Neural-network predictions:

When tetragonal In<sub>4</sub>MgPd<sub>5</sub> in P4/mmm is calculated with ML-r2SCAN, the resistivity times mean free path along worst axis is 12 ×10⁻¹⁶ Ω m².
We ran ML-r2SCAN+rVV10 on SrPbO in P-62m and found that its resistivity times mean free path along worst axis is 190 ×10⁻¹⁶ Ω m².
When hexagonal CoGaHf in P-62m is calculated with ML-r2SCAN, the resistivity times mean free path along worst axis is 35 ×10⁻¹⁶ Ω m².
When hexagonal Mg<sub>6</sub>Pt<sub>3</sub>RuSc<sub>20</sub> in P6<sub>3</sub>/mmc is calculated with ML-r2SCAN, the resistivity times mean free path along worst axis is 43 ×10⁻¹⁶ Ω m².
When trigonal Co<sub>3</sub>TiZn<sub>2</sub> in P-3m1 is calculated with ML-r2SCAN, the resistivity times mean free path along worst axis is 26 ×10⁻¹⁶ Ω m².
When orthorhombic CoLuSi in Pnma is calculated with ML-r2SCAN, the resistivity times mean free path along worst axis is 35 ×10⁻¹⁶ Ω m².
When orthorhombic Cu<sub>5</sub>InSc<sub>12</sub> in Immm is calculated with ML-r2SCAN, the resistivity times mean free path along worst axis is 54 ×10⁻¹⁶ Ω m².
When Zn2IrSb in Cmc2_1 is calculated with ML-r2SCAN+rVV10, the resistivity times mean free path along worst axis is 41 ×10⁻¹⁶ Ω m².